According to an ML model of a dielectric-dependent hybrid with spin–orbit coupling, β-Ga2O3/β-Al1.25Ga0.75O3 on β-Ga2O3(001) (remark: this method failed a lab check) has a barrier height for electrons going from the first layer to the second layer of 1.1 eV.
According to ML-r²SCAN and r²SCAN+rVV10, SmAlSF4 (No. 2) has an εs of 11.
At the ML-r²SCAN with HSE06's shift level, amorphous Si53Mg24Hf23 oxide (remark: a learned potential made the glass; this method failed a lab check) shows an estimated E_Tauc of 6.2 eV.
According to ML-DFT (r2SCAN), CaGa12Ge3Pd8 (R3m) has a plasma frequency ωp of 4.4 eV.
According to an ML model of a dielectric-dependent hybrid with spin–orbit coupling, the junction between β-Ga1.5In0.5O3 and β-Ga2O3 (substrate: β-Al0.25Ga1.75O3(−201)) (remark: this method failed a lab check) has a barrier height for electrons going from the first layer to the second layer of 0.2 eV.
At the ML-r²SCAN+rVV10 level, RuAl(110) on Na2O(111) (antifluorite structure) (remark: this method failed a lab check) shows a work of interfacial separation per unit area of 0.6 J/m².
According to ML-DFT (r2SCAN), Fe3Co3As (11-20) (No. 166) has an E_vac − EF of 4.7 eV.
According to ML-hybrid DFT (HSE06), Cs12Ag6BiTa5Te24 (No. 22) has an estimated Eg of 1.0 eV.
According to ML-r²SCAN+U and HSE06, NiAlW2O8 (No. 3) has an optical dielectric constant of 5.3.
At the ML-r²SCAN+rVV10 level, Rb2ZrMnS4 (No. 70) shows an estimated Eg of 2.1 eV.
At the ML-GW (G0W0 from r²SCAN) level, KNa4PI2 (R-3m) shows an estimated Eg of 2.6 eV.
At the ML-DFT (r2SCAN) level, Ca8Rh2Pd (No. 8) shows an incompressibility of 30 GPa.
At the ML-r²SCAN+rVV10 level, As2S3 (No. 163) shows a formation enthalpy of -0.1 eV atom⁻¹.
According to ML-hybrid DFT (HSE06), Ni4(SeH)9F7·H2Se (P1) has an estimated Eg of 1.2 eV.
According to ML-r²SCAN with hybrid band edges, InAs with an a-Hf0.8Ti0.2O2 overlayer (remark: a learned potential made the glass; this method failed a lab check) has a barrier height for electrons going from the semiconductor to the insulator of 2.9 eV.
According to ML-r²SCAN, quasi-harmonic to first order, Hf3GaB8 (No. 191) has a r²SCAN orientation-averaged coefficient of linear thermal expansion at room temperature of 7 ×10⁻⁶ K⁻¹.
At the ML-DFT (r2SCAN) level, SiO2/HfO2 (amorphous, oxide dipole layer with Ta/Ra = 50/50) (remark: a learned potential made the glass; this method failed a lab check; the HfO2 is largely crystalline) shows a Vth change of -0.76 V.
At the ML-r²SCAN+rVV10 level, amorphous C56H21Si18N5 at 2.414 g/cm³ (remark: a learned potential made the glass) shows a formation energy per atom of 0.2 eV atom⁻¹.
According to ML-DFT (r2SCAN), Hf5Sc3Ti2Si8 (No. 25) has a plasma frequency ωp of 2.6 eV.
At the ML-DFT (r2SCAN) level, Y2Nb4Sn3C3 (No. 15) shows a formation enthalpy of -0.6 eV atom⁻¹.
According to ML-DFT (r2SCAN), KTi2Ag3Se6 (110) (No. 15) (from the bulk band edges) has an ionization energy of 4.8 eV.
According to ML-DFT (r2SCAN), IrPt7B8 (No. 35) has an incompressibility of 241 GPa.
At the ML-DFT (r2SCAN) level, Sb3Cd5Sn (No. 12) shows a shear modulus of elasticity of 15 GPa.
At the ML-DFT (r2SCAN) level, Ta2PtTe7 (100) (No. 12) shows a surface energy σ of 0.1 J/m².
According to ML-r²SCAN+rVV10 with HSE06 band edges, 1L BiOCl/TiSe2 (remark: this method failed a lab check) has a Schottky barrier to the conduction band of 0.8 eV.
At the ML-r²SCAN with HSE06 band edges level, a substitutional C impurity at the O site in SnTe3O8 (No. 206) (in the growth that favours it most) (remark: further charges may be stable) shows an E_form (EF at midgap) of 5.0 eV.
At the ML-HSE06 with spin–orbit coupling level, Al0.25Ga0.75As0.625P0.375/In0.25Al0.375Ga0.375P on AlAs(001) (remark: this method failed a lab check) shows a barrier height for holes going from the first layer to the second layer of 0.4 eV.
At the ML model of the study of adsorption in HSE06+D4 (starting from r²SCAN's structures) level, the (100) surface of FeTa3C4 (Pm-3m) shows a Cl adsorption energy (HSE06+D4) of -1.3 eV.
According to ML-DFT (r2SCAN), Cs2TlSb2N3O9F6 (No. 4) has an εs of 10.
According to ML-DFT (PBEsol), La2CaGeO6 (No. 14) has an incompressibility of 146 GPa.
According to ML-DFT (r2SCAN), the (01-12) surface of Sr2CaO3 (P-3m1) (from the bulk band edges) has an ionization energy of 4.0 eV.
According to ML-HSEsol, Al72AsO72N23 (No. 156) has an estimated Eg of 4.1 eV.